Note: every value here is a machine-learned estimate of the named method's result; none was calculated or measured. Some random noise has been added.

Q: What is the estimated r2SCAN minimum segregation energy (interface minus semiconductor interior, at the most favourable site) for Zn occupying one Ge site at the interface of Ge(111) with an overlayer of C49-TiSi2 (remark: an idealized interface)? A: about -0.54 eV.
Note on a single B atom replacing Ge at the NiSi2/Ge(001) interface (remark: an idealized interface): segregation energy (negative when the best interface site is more stable than a site inside the semiconductor) with estimated r2SCAN is -1.3 eV.
Estimated interfacial segregation energy for N at an interstitial site at the interface between Ni3Sn4 and Si(111) (remark: an idealized interface) (estimated r2SCAN): -1.40 eV.
System: B on the Ge sublattice at the WSi2 (MoSi2 type)/Ge(110) interface (remark: an idealized interface); functional: estimated r2SCAN; dopant segregation energy (best interface site relative to the semiconductor interior, negative if the interface is preferred): about -0.3 eV.
For a system consisting of the amorphous Al2O3/Si(001) interface with an extra H atom between lattice sites (remark: an idealized interface; a learned potential made the glass), the estimated r2SCAN segregation energy (negative when the best interface site is more stable than a site inside the semiconductor) is -0.75 eV.
The estimated r2SCAN dopant segregation energy (positive if the dopant prefers the semiconductor interior to every interface site) for an interface between PdGe and Si(111) containing a single Al atom replacing Si (remark: an idealized interface) is -1.5 eV.
For the interfacial segregation energy (energy at the preferred interface site, taking the semiconductor interior as zero) of the Co interstitial at the boundary between Ge(110) and a film of Ni3Si (remark: an idealized interface), estimated r2SCAN yields -1.65 eV.
Within estimated r2SCAN, the minimum segregation energy (interface minus semiconductor interior, at the most favourable site) for one Se atom in place of a host Ge atom at the interface that Ge(001) forms with Ta (remark: an idealized interface) comes to -2.3 eV.
For the interfacial segregation energy (energy at the preferred interface site, taking the semiconductor interior as zero) of an extra Cl atom between lattice sites at the junction of YPb2 and Si(111) (remark: an idealized interface), estimated r2SCAN yields -5.49 eV.
For the Ru_i defect in the interfacial region of HfB2 (AlB2 type)/Si(001) (remark: an idealized interface), the interface segregation energy expected from estimated r2SCAN is -2.67 eV.
Modelling an interstitial Hf atom at the junction of V2Ga5 (relaxed from COD 9008112) and SiGe(001) (remark: an idealized interface) with estimated r2SCAN, one finds that the energy of segregation (dopant at the optimal interface site minus dopant in the semiconductor) is -2.49 eV.
